1. Co2Si/CdTe (110) Schottky contact: ML-r²SCAN areal energy density of the interface 1.6 J m⁻²
2. Hf5Ge3/6H-SiC (000-1) Schottky contact: ML-r²SCAN areal energy density of the interface 1.8 J m⁻²
3. La3In on Si(110): ML-r²SCAN areal energy density of the interface -0.8 J m⁻²
4. NbSn2/InP (001) Schottky contact: ML-r²SCAN areal energy density of the interface 0.8 J m⁻²
5. Mg2La/CdTe (110) Schottky contact: ML-r²SCAN areal energy density of the interface -1.3 J m⁻²
6. TiNi3/In2AsP (001) Schottky contact: ML-r²SCAN areal energy density of the interface 0.9 J m⁻²
7. Ir2Si/ZnO (10-10) Schottky contact: ML-r²SCAN areal energy density of the interface 0.9 J m⁻²
8. TaSn2/CdS (0001) Schottky contact: ML-r²SCAN areal energy density of the interface 0.4 J m⁻²
9. Mg2Y/AlGaSb2 (001) Schottky contact: ML-r²SCAN areal energy density of the interface -0.7 J m⁻²
10. TaTe2/InAs (110) Schottky contact: ML-r²SCAN areal energy density of the interface 0.6 J m⁻²
11. Ba on c-BN(110): ML-r²SCAN areal energy density of the interface 2.6 J m⁻²
12. PdPb2/Si (110) Schottky contact: ML-r²SCAN areal energy density of the interface 0.5 J m⁻²
13. GdB2/In2AsP (001) Schottky contact: ML-r²SCAN areal energy density of the interface -0.2 J m⁻²
14. AuGa2 on GaN(10-10): ML-r²SCAN areal energy density of the interface 1.2 J m⁻²
15. TaRh3/β-Ga2O3 (001) Schottky contact: ML-r²SCAN areal energy density of the interface 1.8 J m⁻²
16. CrB/CdTe (001) Schottky contact: ML-r²SCAN areal energy density of the interface 2.2 J m⁻²